Estimated by a model fitted to DFT

Within surrogate r2SCAN, the +1 state of As_int in La2O3 (hexagonal) is found to have a migration barrier of 1.06 eV.

Ge occupying one Zr site as a nearest neighbour of Se occupying one O site in Hf0.5Zr0.5O2 in hafnia's polar orthorhombic form, with Hf and Zr in alternate (001) planes was studied in ML-predicted HSE06, where its complex binding energy with E_F at the conduction band's bottom equals 0.62 eV.

Interstitial Mn diffusion in HfSiO4 (I41/amd) (zircon-type, charge +1) was studied in ML-predicted r2SCAN, where its migration barrier equals 0.67 eV.

The As-on-Zn substitution immediately neighbouring the K_i defect in wurtzite ZnO was studied in surrogate HSE06, where its fixed-charge binding energy (q = +4) equals -1.36 eV.